# Predictions of a model fitted to DFT for known or invented materials (not first-principles results)

ML-r2SCAN+U run on monoclinic GaGeSbO6 [Cm, monoclinic] (remark: without LO-TO splitting) finished: highest optical phonon frequency at Γ = 803 cm⁻¹
ML-r2SCAN+rVV10 with HSE06 band edges run on tetragonal CdGeAs2(100) on a tetragonal GeO2(110) substrate finished: barrier height for holes going from CdGeAs2 to GeO2 = 3.13 eV